Estimates, from a fitted model

# ML-estimated E_g [electronvolts]; ML-estimated enthalpy of formation [eV/atom]; ML-estimated volume per atom [Å³ per atom]; ML-estimated polycrystalline shear modulus [GPa]
RbTlS = 1.93, -0.8, 32.8, 7.9
Eu2GeO4 = 2.32, -2.9, 15.55, 41
ZnGe2Ag2S6 [Cc, monoclinic] = 2.47, -0.48, 21.4, 20
Ca1.6Mg0.4Ge = 0.86, -0.66, 26.0, 30
Ge0.7Sn0.3Sb2Te4 = 0.38, -0.18, 30.8, 19
Ba8Al10B12Se2.05O38.95 = 4.47, -3.1, 14.85, 31
CsSnSb = 0.57, -0.42, 40.8, 11
Sr6Mg6Si2As6O7 = 2.11, -2.0, 19.03, 44
Sb5O7Cl [P21/c] = 3.10, -1.4, 17.89, 20
FeCu2(AsS3)2 = 1.09, -0.31, 20.0, 21
CsPbI2.57Br0.43 [Pnma, orthorhombic] = 1.92, -1.1, 44.5, 6.9
Ba3SnAs2Se8 = 1.22, -1.2, 29.6, 16
K2Ge2Ga6CdS15 = 3.32, -0.9, 23.4, 18
Ba6Ga2SnS11 = 2.78, -1.8, 26.9, 21
Li3InP2 = 1.84, -0.71, 17.66, 39
Sr1.92Ba0.08ZnS3 = 3.30, -1.9, 24.1, 30
In(CuS)3 = 1.20, -0.47, 17.97, 23
ZrNi0.9Se0.1Sn = 0.46, -0.75, 19.17, 67
KSc5S8 = 2.00, -2.1, 21.9, 32
SrSiHgS4 [Ama2, orthorhombic] = 3.27, -1.2, 23.9, 21
Si2Ag = 0.95, 0.09, 18.11, 37
InGeAsSe = 0.81, -0.34, 25.6, 19
Rb2.7K0.3As = 0.69, -0.44, 40.5, 6.1
La0.3Nd1.7SO2 = 4.12, -3.6, 18.56, 57